Crystal	Symmetry	System	Functional	Lattice thermal conductivity without isotope scattering [W/mK]
CuAuS4	P2/c	at 300 K	ML-r²SCAN	6.8